Estimates for ideal, clean interfaces

formula & theory & remark & W$_{sep}$ [J m-2] \\
\hline
PdCu$_3$(100) with a WB$_2$(0001) overlayer & ML-r²SCAN+rVV10 & - & 4.61 \\
R-3c LaCuO3(01-12) on Pm-3m HfRu(110) & ML-r²SCAN+rVV10 & - & 6.39 \\
Fe$_3$Al(110) with a ZrB$_2$(10$\bar{1}$1) overlayer & ML-r²SCAN+rVV10 & - & 3.91 \\
cubic ZnS(110) with a hexagonal La(0001) overlayer & ML-r²SCAN+rVV10 & this method failed a lab check: work of separation & 1.7 \\
MnF$_2$(101) with a WN(10$\bar{1}$0) overlayer & ML-r²SCAN+rVV10 & this method failed a lab check: work of separation & 1.04 \\
BeTe(111)B with an YSF(0001) overlayer & ML-r²SCAN+rVV10 & - & 1.05 \\
Cmcm ZrSi(010) on Pm-3m RbAu(100) & ML-r²SCAN+rVV10 & this method failed a lab check: work of separation & 1.12 \\
ZnSnAs$_2$(110) with a Ni$_2$B(101) overlayer & ML-r²SCAN+rVV10 & this method failed a lab check: work of separation & 2.49 \\
Ba$_3$MgNb$_2$O$_9$(01$\bar{1}$1) with a PtGe$_2$(110) overlayer & ML-r²SCAN+rVV10 & this method failed a lab check: work of separation & 0.99 \\
Sc$_4$C$_3$(110) with a Sn(100) overlayer & ML-r²SCAN+rVV10 & this method failed a lab check: work of separation & 1.9 \\
I4/mcm Ta2Ni(110) on P63/mmc Ti3Al(0001) & ML-r²SCAN+rVV10 & - & 5 \\
polar orthorhombic ZrO$_2$(110) with a Ti$_3$SiC$_2$(0001) overlayer & ML-r²SCAN+rVV10 & this method failed a lab check: work of separation & 2.83 \\
hexagonal Co(10$\bar{1}$0) with a TiAl$_3$(101) overlayer & ML-r²SCAN+rVV10 & - & 3.73 \\
cubic ZrO$_2$(111) with a ScPd$_3$(111) overlayer & ML-r²SCAN+rVV10 & this method failed a lab check: work of separation & 1.43 \\
ZnIn$_2$Se$_4$(100) with a NaBr(100) overlayer & ML-r²SCAN+rVV10 & - & 0.17 \\
Pm-3m Ni3Si(100) on I4/mcm CuAl2(101) & ML-r²SCAN+rVV10 & - & 4.34 \\
CsF(100) with a NdMg$_2$(100) overlayer & ML-r²SCAN+rVV10 & this method failed a lab check: work of separation & 0.73 \\
TlAgTe(100) with a rhombohedral Ga$_2$O$_3$(01$\bar{1}$2) overlayer & ML-r²SCAN+rVV10 & - & 0.6 \\
La$_4$Ti$_3$O$_{12}$(10$\bar{1}$4) with a hexagonal GaN(11$\bar{2}$0) overlayer & ML-r²SCAN+rVV10 & - & 1.7 \\
Cu$_3$VS$_4$(110) with a Ti$_5$Si$_3$(10$\bar{1}$0) overlayer & ML-r²SCAN+rVV10 & this method failed a lab check: work of separation & 2.61 \\
P4/nmm NdOCl(001) on F-43m GaP(100) & ML-r²SCAN+rVV10 & - & 0.48 \\
Pd$_7$Se$_2$(10$\bar{1}$) with a TiSb$_2$(101) overlayer & ML-r²SCAN+rVV10 & - & 2.5 \\
Mo$_2$C(010) with a Ti$_6$O(10$\bar{1}$0) overlayer & ML-r²SCAN+rVV10 & - & 6.34 \\
TiAl(101) with a WC(11$\bar{2}$0) overlayer & ML-r²SCAN+rVV10 & - & 5.42 \\